1. monoclinic Sr2Fe2Bi (C2/c): ML-r2SCAN mean interband ε″ (800–2500 nm) 18.1